Estimated by a model fitted to DFT

ML-estimated r2SCAN+rVV10 predicts that R-3m NaYS2(10-14) on Pm-3m CsPbF3(110) has an interfacial work of separation of 0.77 J m-2. ML-estimated r2SCAN+rVV10 predicts that a trinickel diselenide (10-11)/dicalcium stannide (001) stack (remark: this method failed a lab check: work of separation) has an interfacial work of separation of 1.39 J m-2.